Estimates, from a fitted model

# ML-estimated Debye temperature θ_D [K]; ML-estimated thermal conductivity [W/(m K)]; ML-estimated formation enthalpy [eV/atom]; ML-estimated modulus of compression [GPa]; ML-estimated average atomic volume [Å³ per atom]
Ag2Al2SSe3 (C2): 221 0.58 -0.77 58 23
Sr2Mn5Sn2P2O8: 367 1.95 -1.99 78 15.0
SiTe3As (P-3): 188 0.97 -0.11 31.9 30
TaBr0.6Cl0.4F8: 164 0.85 -2.28 12.0 16.1
As12BaPt4: 270 3.47 -0.53 117 20
cobalt germanide CoGe2: 397 33.5 -0.14 143 14.4
BMoSb: 453 27.6 -0.20 164 14.7
Ba2Cu4O8Tb: 340 3.62 -1.96 109 13.5
DyAuSb2: 194 18.2 -0.72 78 24
intermetallic YbMgPd2 (Fm-3m): 199 37.8 -0.76 93 18.2
Ge6Li5N16P2Sc3: 654 6.2 -0.88 136 11.1
calcium cobalt oxide Ca4Co3O10: 482 2.66 -2.12 134 11.3
hafnium rhodium oxide Hf4Rh2O: 181 3.05 -1.34 186 16.6
S2SiV: 468 4.78 -0.84 91 15.9
tin indium telluride Sn0.8In0.2Te: 185 1.99 -0.31 37.4 32
HoH3C3Cl9: 175 1.06 -0.90 11.2 21
molybdenum palladium telluride Mo4Pd3Te16: 164 8.5 -0.22 38.7 26
intermetallic Ho2PtTb8 (P4/mmm): 166 2.23 -0.31 46.4 30
Al2GeTi: 540 36.1 -0.44 105 15.8
intermetallic Ta0.8Nb0.2: 253 49.4 -0.03 191 18.0
intermetallic Cr3Rh: 461 9.3 -0.04 195 12.8
NbSe6Ta3Te2: 179 3.48 -0.80 48.7 23
tungsten molybdenum boride W0.3Mo0.7B2: 669 46.8 -0.37 303 8.7
gallium tin phosphide GaSn2P5: 307 8.4 -0.19 55 21
intermetallic KIrAu: 185 17.1 -0.07 83 21
CeMnPd4: 260 12.7 -0.65 130 17.2
platinum silicide Pt9Si2: 236 20.1 -0.35 251 14.8
GeSb0.1Bi0.9Se3: 184 0.78 -0.34 37.3 27
Nb5AlIn2: 312 12.4 -0.16 149 18.3
As2In2Rb4Sb5Zn6: 186 1.14 -0.37 31.5 28
intermetallic RuTa3: 320 32.2 -0.30 243 16.8
Nb2S9Sr3Zn: 286 0.77 -1.59 62 22